Estimates, from a fitted model

Per our discussion, SnH₈N₂F₆ has an ML-estimated refractive index of 1.45.